Predictions of a model fitted to DFT (not calculations)

We ran an ML model of the study of adsorption in HSE06+D4 (starting from r2SCAN's structures) on a (131)-oriented V5N4 surface (C2/m, no. 12) and found that its adsorption energy of oxygen from HSE06 with the D4 dispersion correction is -1.22 eV.
When Na2IrIn (F-43m, no. 216) is calculated with ML-r2SCAN meta-GGA, the Drude plasma frequency is 5.03 eV.
We ran ML-r2SCAN meta-GGA on Pd2PtAg (R-3m) and found that its intrinsic resistivity at 300 K is 7.3 uOhm cm.
We ran ML-DFT (PBEsol) on Ir4Al5P (Pna21, no. 33) and found that its bulk modulus K is 197 GPa.